Machine-learning estimates, not calculations

With ML-estimated HSE06, we obtain for Sn substituting for Ga immediately neighbouring the Li_i defect in β-Ga2O3 a binding energy of the complex formed via Sn_Ga(+1) + Li_i(+1) → Sn_Ga–Li_i(+2) of -0.39 eV.